Please note that all values here are machine-learned estimates of the indicated method's results, not actual calculations or measurements. Some random noise has been added.

In this work, the interfacial dopant segregation energy for the La/Si(001) interface with the Ru interstitial (remark: an idealized interface) at the estimated r2SCAN level is about -2.1 eV.
For interstitial C adjacent to the Hf-on-Ge substitution in germanium, the pair binding energy (energy of the isolated neutral defects minus that of the neutral pair) at the estimated HSE06 level of theory is 2.2 eV.
Estimated HSE06 predicts the pair binding strength (energy by which the neutral pair lies below its separate neutral constituents) for the Sc vacancy adjacent to the Co-on-Sc substitution in bixbyite Sc2O3 to be about 0.5 eV.
The separation energy per unit area (after relaxation, impurity kept on the side that minimizes the energy) for Cu(111)/Ta-ended ε-Fe2N-type Ta2N(0001) with N impurities at 8.3e14 cm⁻² between film and substrate (remark: this method has passed no lab check, and failed one on pairs that react), according to estimated r2SCAN+rVV10, is 2.2 J/m2.
Note on a vacancy whose nearest neighbours include three B and one Zn in Si: total binding energy (neutral cluster relative to all its separate neutral parts, positive if bound) with estimated HSE06 is 3.5 eV.
The predicted segregation energy (dopant energy at the best interface site minus that inside the semiconductor) for substitutional Se at the buried interface of amorphous SnO2-covered Si(001) (remark: an idealized interface; a learned potential made the glass), using estimated r2SCAN, is -1.5 eV.
Checked the estimated HSE06 pair stabilization energy (energy saved by combining two neutral defects into a neutral complex) for a single Mn atom replacing Si paired with the Co interstitial at nearest-neighbour distance in silicon and got 2.03 eV.
At the estimated HSE06 level, the pair stabilization energy (energy saved by combining two neutral defects into a neutral complex) for Pd at an interstitial site immediately neighbouring an extra Al atom between lattice sites in rutile GeO2 is 0.7 eV.
